Formula, Theory, Remark, Electron Schottky barrier [eV]
monolayer Bi2Se3 supported on Ti3C2Cl2, ML-r2SCAN+rVV10 with HSE06 band edges, this method failed a lab check, -0.62
monolayer WSe2 on 1T-TaS2, ML-r2SCAN+rVV10 with HSE06 band edges, this method failed a lab check, 1.54
monolayer ZrS3 on Ir(111), ML-r2SCAN+rVV10 with HSE06 band edges, this method failed a lab check, 0.26
monolayer ZrS3 supported on Td-MoTe2, ML-r2SCAN+rVV10 with HSE06 band edges, this method failed a lab check, 0.25
monolayer PdS2 supported on IrTe2, ML-r2SCAN+rVV10 with HSE06 band edges, this method failed a lab check, 0.95
monolayer MoSSe (Se side down) supported on PtTe, ML-r2SCAN+rVV10 with HSE06 band edges, this method failed a lab check, 1.17
monolayer ZrSe3 supported on W(110), ML-r2SCAN+rVV10 with HSE06 band edges, this method failed a lab check, 0.09
monolayer Bi2Te3 supported on PdTe2, ML-r2SCAN+rVV10 with HSE06 band edges, this method failed a lab check, -0.37
monolayer GeS on Ru(10-10), ML-r2SCAN+rVV10 with HSE06 band edges, this method failed a lab check, 0.69
monolayer GaSe on Ti2CCl2, ML-r2SCAN+rVV10 with HSE06 band edges, this method failed a lab check, 1.36
monolayer PtSe2 supported on Au(100), ML-r2SCAN+rVV10 with HSE06 band edges, this method failed a lab check, 0.86
monolayer PtS2 supported on HfN(100), ML-r2SCAN+rVV10 with HSE06 band edges, this method failed a lab check, 1.04
monolayer TiS3 on As(0001), ML-r2SCAN+rVV10 with HSE06 band edges, this method failed a lab check, 0.28
monolayer GaS supported on TiN(100), ML-r2SCAN+rVV10 with HSE06 band edges, this method failed a lab check, 0.23
monolayer BiOCl supported on Rh(100), ML-r2SCAN+rVV10 with HSE06 band edges, this method failed a lab check, -0.17
monolayer SnS supported on IrTe2, ML-r2SCAN+rVV10 with HSE06 band edges, this method failed a lab check, 1.52
monolayer antimonene on Pb(100), ML-r2SCAN+rVV10 with HSE06 band edges, this method failed a lab check, 0.68
monolayer h-BN supported on As(01-12), ML-r2SCAN+rVV10 with HSE06 band edges, this method failed a lab check, 3.27
monolayer WSSe (Se side down) supported on Sn(101), ML-r2SCAN+rVV10 with HSE06 band edges, this method failed a lab check, 1.10
monolayer HfSe2 supported on ZrSiS, ML-r2SCAN+rVV10 with HSE06 band edges, this method failed a lab check, 0.28
monolayer ZrNCl on IrTe2, ML-r2SCAN+rVV10 with HSE06 band edges, this method failed a lab check, 0.45
monolayer SnSe supported on Sb(01-12), ML-r2SCAN+rVV10 with HSE06 band edges, this method failed a lab check, 0.85
monolayer α-In2Se3 (octahedral In down) supported on Al(110), ML-r2SCAN+rVV10 with HSE06 band edges, this method failed a lab check, -0.34
monolayer MoSSe (S side down) supported on HfTe2, ML-r2SCAN+rVV10 with HSE06 band edges, this method failed a lab check, 0.50